ML estimates for possibly hypothetical materials (not calculations).

Calculations on amorphous Si51Nb40Fe9 oxide with ML-r2SCAN (remark: a learned potential made the glass) yield a static relative permittivity of 8.8.
With ML-r2SCAN, we obtain for Mg$_2$Au$_2$Si$_3$Ga [Cm] a plasma frequency ω$_p$ of 4.37 eV.
With ML-r2SCAN, we obtain for Zr$_2$ScHfAs$_4$ [P$\bar{3}$] an estimated E$_g$ of 0.00 eV.
With ML-r2SCAN, we obtain for CuMnHfSe4 [Imma] a shear modulus μ of 25.3 GPa.
With ML-r2SCAN+rVV10, we obtain for Fd-3m PrMg2(100) on P63/mmc WSe2(0001) (remark: this method failed a lab check) a separation work of 0.78 J m-2.
With ML-r2SCAN+rVV10, we obtain for C$_{14}$H$_{14}$S$_2$ [Cc] a ΔH$_f$ of 0.00 eV per atom.
Calculations on a CuPd(110) coating on rock salt-type LiF(110) with ML-r2SCAN+rVV10 with HSE06 band edges yield a Schottky barrier height for electrons of 6.25 eV.
Calculations on MnGeO$_4$ [Cmmm] with ML-r2SCAN+U yield a shear modulus μ of 141 GPa.